ML-r2SCAN meta-GGA predicts that Al and In on each other's sites in In2GaAlS6 [C2/c] (charge: 0) has a formation energy of a pair of neighbouring anti-site defects of 0.04 eV. ML-RPBE gives the KAuC (10-11) surface [P-3m1] an adsorption energy of atomic oxygen at the GGA-RPBE level of 1.07 eV. ML-r2SCAN meta-GGA predicts that VFe5Si2 [R-3m] has a resistivity ρ at 300 K of 60 μΩ cm. ML-r2SCAN meta-GGA predicts that PtBi2S [P3m1] has a compression modulus of 55 GPa. ML-r²SCAN with HSE06 band edges gives ZrNi2Si2 on top of BP(001) (remark: this method failed a lab check) an n-type SBH of 1.20 eV. ML-r²SCAN+rVV10 with HSE06 band edges gives a Ga vacancy in Ca10In3GaSi12 [Cc] (remark: further charges may be stable) an ε(+1/0) − Ev of 0.41 eV. ML-r2SCAN meta-GGA predicts that CuCr4VS8 [P3m1] has an effective mass of electrons of 3.6 m0. ML-r²SCAN+rVV10 gives the RuO2(110)/ML phosphorene contact an ideal work of separation (unrelaxed) of 2.14 J/m². ML-r²SCAN with HSE06 band edges predicts that MoNi4 on top of AlN(000-1) (remark: this method failed a lab check) has an n-type SBH of 3.02 eV. ML-HSE06 hybrid DFT gives Mo replacing vanadium in Zn2V2O7 [P2_1/c] (remark: further charges may be stable) an ε(+1/0) − Ev of 3.30 eV. ML-r²SCAN and r²SCAN+rVV10 gives Zn4NiTe2As2S6 [P-421m] a static k value of 11.5. ML-HSE06 hybrid DFT gives Ta4TlTe2 [I-42m] an estimated band gap of 0.00 eV. ML-r2SCAN meta-GGA gives BaZn13Co3Rh17 [C2/m] a rigidity modulus of 67 GPa. ML-r²SCAN+rVV10 predicts that amorphous Sb43Ti27Te30 (remark: a learned potential made the glass) has a formation energy of -0.19 eV/atom. ML-DFT (PBEsol) predicts that Tb2Ni6IrAl9 [P6/mmm] has a resistivity ρ at 300 K of 16.7 μΩ cm. ML-r²SCAN+rVV10 gives Cu8Se [I4/mmm] a compression modulus of 145 GPa. ML-r²SCAN+rVV10 with HSE06 band edges gives monolayer BiOI on NbN(100) (remark: this method failed a lab check) an n-type SBH of -0.77 eV. ML-r²SCAN+rVV10 gives Ag5Hf2F13 [C2/m] an effective mass of electrons of 0.60 m0. ML-HSE06 + spin-orbit coupling gives the junction between In0.0625Al0.25Ga0.6875N and AlGaN (87.5% Al) on GaN(0001) (remark: this method failed a lab check) a conduction-band offset (second layer minus the first layer) of 1.04 eV. ML-HSE06 hybrid DFT predicts that CaScPuO6 [P-31c] has an estimated band gap of 3.31 eV. ML-HSE06 hybrid DFT predicts that Ho2HgO4 [C2/m] (remark: 4f levels left out) has an estimated band gap of 3.72 eV. ML-r²SCAN+rVV10 gives a-NbSiZrOx (Nb:Si:Zr = 58:35:7) (remark: a learned potential made the glass) a mass density ρm of 3.56 g cm⁻³. ML-r²SCAN+rVV10 predicts that Nb2B3 [P4_2/mmc] has a compression modulus of 291 GPa. ML-r²SCAN+rVV10 gives C13H16N2O2 [Cc] an effective mass of electrons of 6.7 m0. ML-r2SCAN meta-GGA gives CaGdB3C3F [P1] a compression modulus of 138 GPa. ML-r²SCAN+rVV10 gives CaMgTeS [R3] a rigidity modulus of 14.0 GPa. ML-r2SCAN meta-GGA gives the amorphous SiO2/HfO2 interface modified by an oxide layer of 75 at.% Pb and 25 at.% Al on a cation basis (remark: a learned potential made the glass; this method failed a lab check; the HfO2 is largely crystalline) a ΔVT of -0.753 V. ML-r²SCAN with hybrid band edges gives the interface between a-Al0.7Ti0.3O1.2N0.3 and GaN (remark: a learned potential made the glass; this method failed a lab check) an electron barrier height of 1.26 eV. ML-r²SCAN with HSE06's shift gives amorphous Nb42W37Ta21 oxide (remark: a learned potential made the glass; this method failed a lab check) an estimated Tauc gap energy ET of 4.04 eV. ML-r2SCAN meta-GGA gives BiPO4 [C2/c] a formation enthalpy of -2.03 eV/atom. ML-r2SCAN meta-GGA predicts that the (151) surface of PbGe7O16 [Cmmm] has an ionization potential (IP) of 7.85 eV. ML-r²SCAN+rVV10 with HSE06 band edges gives Pnma MoO3(100) on Pm-3m BaSnO3(100) a valence-band offset (film minus the substrate) of -2.00 eV.